Estimated by a model fitted to DFT

Compound & Method & Work of separation [J/m²] \\
\hline
TiRu(110) on a LaPt$_2$(110) substrate & surrogate r2SCAN+rVV10 & 3.81 \\
Ni$_3$N(0001) on a Lu(0001) substrate & surrogate r2SCAN+rVV10 & 5.51 \\